{"formula": "Sr3CaMnO6", "sg": "R-3c", "xc": "ML-r2SCAN meta-GGA", "average electron effective mass [m₀]": 7.1}
{"formula": "SrAl₂Ge₂O₈", "sg": "P3̄", "xc": "ML-r2SCAN meta-GGA", "average electron effective mass [m₀]": 0.47}
{"formula": "SnV₂Br₆", "sg": "P1̄", "xc": "ML-r2SCAN+rVV10", "average electron effective mass [m₀]": 2.36}
{"formula": "Cs₃RbSi₂Sb₄", "sg": "Ibam", "xc": "ML-r2SCAN+rVV10", "average electron effective mass [m₀]": 0.91}
{"formula": "Ni6SbP11Se24O14", "sg": "P1", "xc": "ML-r2SCAN+U", "average electron effective mass [m₀]": 10.1}
{"formula": "RaSr₂(AsO₄)₂", "sg": "R3̄m", "xc": "ML-r2SCAN meta-GGA", "average electron effective mass [m₀]": 0.40}
{"formula": "KAgZnTe₂", "sg": "Pnma", "xc": "ML-r2SCAN+rVV10", "average electron effective mass [m₀]": 0.169}
{"formula": "Zn₂Ga₂S₅", "sg": "R3m", "xc": "ML-r2SCAN+rVV10", "average electron effective mass [m₀]": 0.196}
{"formula": "SrZnPoS5", "sg": "C2/c", "xc": "ML-r2SCAN meta-GGA", "average electron effective mass [m₀]": 0.41}
{"formula": "Mg₈Zn₄Te₂MoO₂₁", "sg": "R3", "xc": "ML-r2SCAN meta-GGA", "average electron effective mass [m₀]": 2.20}
{"formula": "LiGaCr4O8", "sg": "F-43m", "xc": "ML-r2SCAN+U", "average electron effective mass [m₀]": 1.23}
{"formula": "AgAl2O4", "sg": "P2/m", "xc": "ML-r2SCAN meta-GGA", "average electron effective mass [m₀]": 2.31}
{"formula": "YVPt₂Sn₂", "sg": "Pmn2₁", "xc": "ML-r2SCAN meta-GGA", "average electron effective mass [m₀]": 1.91}
{"formula": "Eu(BH₄)₂", "sg": "Pbcn", "xc": "ML-r2SCAN meta-GGA", "average electron effective mass [m₀]": 0.99}
{"formula": "K₂AcPO", "sg": "Cmcm", "xc": "ML-r2SCAN meta-GGA", "average electron effective mass [m₀]": 0.35}
{"formula": "TeSe₂O₆", "sg": "P2₁/c", "xc": "ML-r2SCAN meta-GGA", "average electron effective mass [m₀]": 0.79}
{"formula": "Y(NO3)3", "sg": "P21/c", "xc": "ML-r2SCAN+rVV10", "average electron effective mass [m₀]": 3.9}
{"formula": "RbV₃O₆(SeO₃)₂", "sg": "P2₁/m", "xc": "ML-r2SCAN meta-GGA", "average electron effective mass [m₀]": 6.2}
{"formula": "TiGeF₆", "sg": "P1̄", "xc": "ML-r2SCAN meta-GGA", "average electron effective mass [m₀]": 10.6}
{"formula": "Y3BiSe6", "sg": "R-3", "xc": "ML-r2SCAN+rVV10", "average electron effective mass [m₀]": 1.28}
{"formula": "BiSnO₂Br", "sg": "Cmcm", "xc": "ML-r2SCAN meta-GGA", "average electron effective mass [m₀]": 0.36}
{"formula": "LiNi(SO₄)F", "sg": "C2/c", "xc": "ML-r2SCAN meta-GGA", "average electron effective mass [m₀]": 23.4}
{"formula": "Na6LaTe3H2Cl", "sg": "Cmcm", "xc": "ML-r2SCAN meta-GGA", "average electron effective mass [m₀]": 1.17}
{"formula": "KNaZrF₆", "sg": "P3̄1c", "xc": "ML-r2SCAN meta-GGA", "average electron effective mass [m₀]": 11.5}